1. 1L-ZrS3 in contact with Ag (110): ML-r2SCAN+rVV10 unrelaxed work of separation 0.8 J/m²
2. B0.59Hf0.32Sr0.09O1.62 glass: ML-r2SCAN+rVV10 (remark: a learned potential made the glass) density 5.0 g/cm³
3. B4 C2 Hf3 Mg1 (space group I-42d, tetragonal): ML-r²SCAN bulk modulus 207 GPa
4. Se0.53Ga0.47 glass: ML-r2SCAN+rVV10 (remark: a learned potential made the glass) formation energy -0.6 eV/atom
5. Al1 Sb1 Ti6 (space group Pm-3, cubic), neutral missing Ti atom, Ti-rich regime: ML-r²SCAN formation energy 1.7 eV
6. Ca5Nb3O12 (space group P21/c): ML-r2SCAN+rVV10 bulk modulus 146 GPa
7. LiAuF4 (lithium tetrafluoroaurate) (space group C2/c, monoclinic), Te dopant on a F site, in the growth limit that most favours this defect: ML-r2SCAN with HSE06 band edges (remark: further charges may be stable) formation energy with Fermi level in mid gap 5.0 eV
8. Cr2Se2S (space group Pbcn), (111) surface, from the bulk band edges: ML-r2SCAN+rVV10 ionization potential 5.5 eV
9. Co3 Ge1 Na3 O12 Si2 (space group P-6, hexagonal), temperature: 300: ML-r²SCAN mean lattice thermal conductivity with one isotope of each element at 300 K by the Boltzmann equation in r2SCAN 10 W/(m K)
10. Cu5 S3 Te1 (space group Pnma, orthorhombic): ML-r²SCAN shear modulus 23 GPa
11. a-Sc0.8Si0.2O1.6 in contact with SiGe: ML-r2SCAN with hybrid band edges (remark: a learned potential made the glass; this method failed a lab check) electron barrier 2.3 eV
12. Si3N4 (space group P31c), neutral Si vacancy, Si-rich: ML-r²SCAN formation energy 11.6 eV